Rough figures, taken from calculations and perturbed at random

[approximate HSE06] hafnon, HfSiO4, Ti_Hf-V_Si pair (remark: Ti_Hf–v_Si can rearrange into a lower defect): ε(-1/-3) − E_V = 3.27 eV